Machine-learning estimates, not calculations

C occupying one O site as a nearest neighbour of Mn substituting for Ge in quartz-type GeO2 was studied in surrogate HSE06, where its binding energy (attraction positive) for C_O(0) + Mn_Ge(0) → C_O–Mn_Ge(0) equals 0.86 eV.
A nearest-neighbor pair of Y replacing a Si atom and a C_N substitution in beta-Si3N4 (P63/m) was studied in ML-predicted HSE06 (remark: shallow levels aren't counted), where its transition level above valence band (0/-1) equals 2.24 eV.
In on Al's site next to Mg on Al's site in wurtzite AlN was studied in estimated HSE06, where its binding energy (positive if they attract) (In_Al(0) + Mg_Al(0) → In_Al–Mg_Al(0)) equals 0 eV.
Within estimated HSE06, a nearest-neighbor pair of a manganese interstitial and substitutional arsenic on the hafnium sublattice in m-HfO2 is found to have a charge-conserving binding energy for As_Hf(+1) + Mn_i(0) → As_Hf–Mn_i(+1) of 1.38 eV.
Within surrogate HSE06, a single Re atom replacing Zr directly beside one In atom in place of a host Zr atom in monoclinic ZrO2 is found to have a binding energy for all-neutral constituents of 3.4 eV.
Within ML-HSE06, the P_O-Sn_Ga complex in β-Ga2O3 is found to have a binding energy for P_O(+3) + Sn_Ga(+1) → P_O–Sn_Ga(+4) of -1.26 eV.
Within ML-estimated HSE06, Sb in place of one Zn atom beside Hf at a Ga site in crystalline InGaZnO4, with Ga and Zn ordered in rows is found to have a neutral binding energy of -0.15 eV.
Within surrogate HSE06, a single N atom replacing O immediately neighbouring one Be atom in place of a host Zn atom in wurtzite ZnO (P63mc) is found to have a complex binding energy, Be_Zn(0) + N_O(-1) → Be_Zn–N_O(-1) of -0.04 eV.
Within ML-predicted HSE06, a niobium atom occupying a molybdenum site next to a V_S vacancy in bulk 2H-MoS2 is found to have a charge-conserving binding energy for Nb_Mo(-1) + v_S(-1) → Nb_Mo–v_S(-2) of -0.51 eV.
Within ML-HSE06, the Fe interstitial and substitutional O on the C site on neighbouring sites in 4H-SiC is found to have a binding energy (positive if they attract) (O_C(+1) + Fe_i(+1) → O_C–Fe_i(+2)) of 0.64 eV.
Ta migration by the interstitial mechanism in ZnS (F-43m) (zinc-blende, charge +1) was studied in estimated r2SCAN, where its migration energy equals 1.18 eV.
Within ML-HSE06, the nearest-neighbour configuration of a single O interstitial and the Be interstitial in A-type La2O3 is found to have a binding energy for E_F pinned at mid-gap of 1.19 eV.